Values estimated by a neural network for known or invented materials:

Y$_2$SiIrO$_8$ (space group C2, #5) by ML-r²SCAN => bandgap pressure coefficient α$_P$ -3 meV/GPa
Sr5Tc5Sn2AsN (space group Pm) by ML-r²SCAN => elastic modulus 71 GPa
Pd2AlAg (space group I4/mcm) by ML-r²SCAN => θ$_D$ 302 K
CuCaNb2O7 (space group C2) by ML-r²SCAN => longitudinal wave speed c$_L$ 6.3 km s⁻¹
Au$_2$SeS$_2$ (space group C2/m, #12) by ML-r²SCAN+rVV10 => magnetic moment per atom 0.00 Bohr magnetons per atom
Na$_2$HgH$_4$ (space group P2$_1$/m, #11) by ML-r²SCAN => estimated smallest direct band-gap energy E$_g$,dir 3.1 eV
Y$_3$Sn (space group Pm-3m, #221) by ML-r²SCAN => reflectance at 650 nm 54 %
NaGeAsSe (space group R3m, #160) by ML-HSE06+D3 => crystallographic density D$_x$ 4.5 g cm⁻³
TaPtB$_3$ (space group Immm, #71) by ML-r²SCAN => C66 132 GPa
Ag2Nb4O11 (space group Cc) by ML-r²SCAN => highest LO frequency of the IR-active modes 922 1/cm
Si/MgS interface, pseudomorphic on Si$_{0.375}$Ge$_{0.625}$(001) by ML-HSE06+SOC => estimated bandgap of Si 0.9 eV
ZrSc$_2$ (space group I4/mmm, #139) by ML-r²SCAN => imaginary part of the dielectric function at 633 nm 17